Calculated results with some random noise added

Compound  Symmetry  Case  Functional  Result
Hf0.5Zr0.5O2 in hafnia's polar orthorhombic form, with Hf and Zr in alternate (001) planes  -  La_Hf-La_Zr complex  approximate HSE06  energy released by the reaction La_Hf(-1) + La_Zr(-1) → La_Hf–La_Zr(-2) 0.4 eV
cubic Y2O3  Ia-3  nearest-neighbor pair of an O atom at an interstitial site and substitutional Hf on the Y sublattice  approximate HSE06  charge-neutral pair binding energy 3.16 eV
monoclinic HfO2  P21/c  nearest-neighbour configuration of Sr at a site normally held by Hf and the S-on-O substitution  approximate HSE06  energy lowering upon pairing, S_O(+2) + Sr_Hf(-2) → S_O–Sr_Hf(0) 1.65 eV
β-Si3N4  P63/m  B_Si-Ge_Si complex  approximate HSE06  pair binding energy at total charge -1 0.23 eV